A fitted model's guesses for possibly hypothetical materials (not simulated directly)

AlScCaGeO6 (C2, no. 5), at 300 K by ML-r2SCAN meta-GGA => lattice thermal conductivity κ_l in the absence of isotopic disorder 6.2 W/(m K)
AlZnP2N5 (Cm, no. 8), Zr substitutional on Al by an ML model of the study of a defect (r2SCAN, against HSE06's band edges, with one trapped carrier's self-interaction removed) (remark: further charges may be stable) => defect formation energy at mid-gap under the most favorable growth conditions 1.85 eV
Se2O3F2 (P-1), (11-2) surface, from the bulk band edges by ML-r2SCAN+rVV10 => E_vac − E_VBM 7.65 eV
Zn2Si3O8 (P4_2/mnm, no. 136), O vacancy hopping, ion charge: -2, path: the easiest by ML-HSE06 on a learned potential's paths => E_mig 1.06 eV
AgBSe2 (C2/m), N on Se's site, in the growth that favours it most by ML-r2SCAN+rVV10 with HSE06 band edges (remark: further charges may be stable) => defect formation enthalpy with the Fermi energy at midgap 2.66 eV
Au3Ag2Rb (Cmmm, no. 65), (0 1 0) slab by ML-r2SCAN meta-GGA => E_surf 0.62 J m-2
Zn3CaO4 (Amm2, no. 38), at 300 K by ML-r2SCAN meta-GGA => lattice thermal conductivity κ_l in the absence of isotopic disorder 11.5 W/(m K)
Pd(111)–LaB6(111) interface by ML-r2SCAN+rVV10 (remark: this method failed a lab check) => interfacial work of separation 3.05 J m-2